A fitted model's guesses for materials that may not exist (not first-principles results).

Calculations on YPtGaSn (Cmc21) with ML-r2SCAN yield a formation energy of -0.91 eV per atom.
With ML-r2SCAN+rVV10, we obtain for Fm-3m Au(110) on P-4m2 CdZnTe2(112) [zincblende (110)] (remark: this method failed a lab check) a work of separation of 1.10 J/m².
With ML-r2SCAN, we obtain for the (112) surface of Nb5In2 (I4/mmm) a work function of 3.97 eV.
With ML-r2SCAN+rVV10, we obtain for Cu1 F2 K3 O2 (P1) a mean electron effective mass of 3.7 electron masses.